Predictions of a model fitted to DFT (not first-principles results)

ML-r2SCAN meta-GGA run on Ba3 O9 Tb4 (P21) finished: hole mass = 6 m_e
ML-r2SCAN+rVV10 run on C17H8Br2F4O2 (P-1) finished: hole mass = 8 m_e
ML-r2SCAN meta-GGA run on K7LiZn4H16 (Cmmm) finished: hole mass = 1.9 m_e
ML-r2SCAN+rVV10 run on CsRbNa2ZrO4 (Ima2) finished: hole mass = 6 m_e
ML-r2SCAN+rVV10 run on Bi2 P2 Rb3 Tl1 (Pm) finished: hole mass = 0.6 m_e
ML-r2SCAN meta-GGA run on Hf1 La1 O6 Ta1 (P-31c) finished: hole mass = 2.4 m_e
ML-r2SCAN+rVV10 run on Zn9P2Se6 (Imm2) finished: hole mass = 0.5 m_e
ML-r2SCAN+rVV10 run on BaLaSb2Te6 (P21/c) finished: hole mass = 0.6 m_e
ML-r2SCAN+rVV10 run on Fr2PoO3 (P-3) finished: hole mass = 4 m_e
ML-r2SCAN+rVV10 run on H30 N28 O2 S2 (Cmcm) finished: hole mass = 10 m_e
ML-r2SCAN meta-GGA run on CaYCuSe3 (Cmcm) finished: hole mass = 0.9 m_e
ML-r2SCAN meta-GGA run on B1 Fr1 O8 P2 Zn1 (P-1) finished: hole mass = 14 m_e
ML-r2SCAN+rVV10 run on CuC4H4O4·H2O (P-1) finished: hole mass = 10 m_e
ML-HSE06 with spin-orbit coupling where it matters, averaged at 300 K, over all directions run on Cd2 S3 Zn1 (Imm2), carriers: holes finished: mean hole mass in HSE06 = 0.8 mₑ
ML-r2SCAN+rVV10 run on Mn1 O8 Sb1 Si1 (C2221) finished: hole mass = 5 m_e
ML-r2SCAN meta-GGA run on As30 Be1 Cs14 Si10 Zn21 (P2/m) finished: hole mass = 0.9 m_e
ML-r2SCAN meta-GGA run on Li5PaS5 (P-1) finished: hole mass = 1.8 m_e
ML-r2SCAN meta-GGA run on Bi2 Ga4 Mg3 S12 (Fmm2) finished: hole mass = 1.4 m_e
ML-r2SCAN meta-GGA run on Hg1 Ir1 Ru3 Sb9 Te3 (R3) finished: hole mass = 0.4 m_e
ML-r2SCAN meta-GGA run on Ca3 I2 O4 Ti1 (Pnma) finished: hole mass = 1.7 m_e
ML-r2SCAN meta-GGA run on B1 Cs1 O8 Sb2 Zn1 (P-1) finished: hole mass = 11 m_e
ML-r2SCAN+rVV10 run on RbKMnF6 (C2/c) finished: hole mass = 33 m_e
ML-r2SCAN+U run on Tl2CdMnF6 (Fm-3m) finished: hole mass = 2.8 m_e
ML-r2SCAN+rVV10 run on Hf2SnS6 (C2/m) finished: hole mass = 0.8 m_e
ML-r2SCAN+rVV10 run on Au1 I4 Na2 (P4/mmm) finished: hole mass = 1.2 m_e
ML-r2SCAN meta-GGA run on CdZnO2 (R-3m) finished: hole mass = 1.2 m_e
ML-r2SCAN meta-GGA run on Fe1 S4 Zn3 (I-42m) finished: hole mass = 4 m_e
ML-r2SCAN meta-GGA run on Li3 Mn2 S6 U1 (C2/m) finished: hole mass = 2.7 m_e
ML-r2SCAN+rVV10 run on Rb1 Se4 Y1 (P4/nbm) finished: hole mass = 0.5 m_e
ML-r2SCAN meta-GGA run on CaBi2S2F4 (I4/mmm) finished: hole mass = 0.6 m_e
ML-r2SCAN meta-GGA run on F9 K3 Sn1 Zn2 (P-3m1) finished: hole mass = 1.6 m_e
ML-r2SCAN+rVV10 run on Cl4 Gd1 (C2/m) finished: hole mass = 5 m_e